# Output of a DFT surrogate for real and hypothetical materials

When Na3BiMo2Br2 (Pmc21) is calculated with ML-r2SCAN, the interband ε2 (0.5 eV) is 2.48. We ran ML-r2SCAN on Sr2Ti6Co5SnRh3 (C2/m) and found that its interband ε2 (0.5 eV) is 47. We ran ML-r2SCAN on YRu2NiP (#107) and found that its interband ε2 (0.5 eV) is 53. We ran ML-r2SCAN on SrPd4Ag8 (I4/mmm) and found that its interband ε2 (0.5 eV) is 69. We ran ML-r2SCAN on Ag2Mg5 (#166) and found that its interband ε2 (0.5 eV) is 44.3. We ran ML-r2SCAN on In6RhSe2 (P-62m) and found that its interband ε2 (0.5 eV) is 42.6. When Ga11Fe2Mo2 (#148) is calculated with ML-r2SCAN, the interband ε2 (0.5 eV) is 36.5. We ran ML-r2SCAN on Ti2AgGe2 (#12) and found that its interband ε2 (0.5 eV) is 50. We ran ML-r2SCAN on Ca2TaNi3Te6 (#87) and found that its interband ε2 (0.5 eV) is 24.0. When BaFe2Zn3 (#63) is calculated with ML-r2SCAN, the interband ε2 (0.5 eV) is 60. We ran ML-r2SCAN on RuPd2Al2 (#2) and found that its interband ε2 (0.5 eV) is 48. When La2B3AuAs4 (P-4m2) is calculated with ML-r2SCAN, the interband ε2 (0.5 eV) is 26.8.